Machine-learning estimates, not calculations

compound  case  functional  result
monoclinic HfO2  complex of Sn substituting for Hf and one Fe atom in place of a host Hf atom at nearest-neighbour separation  ML-predicted HSE06  reaction energy gain for Fe_Hf(+1) + Sn_Hf(0) → Fe_Hf–Sn_Hf(+1) 0.02 eV
4H-SiC  S on the C site paired with an extra, interstitial Ni atom  surrogate HSE06  E_B (neutral) 1.01 eV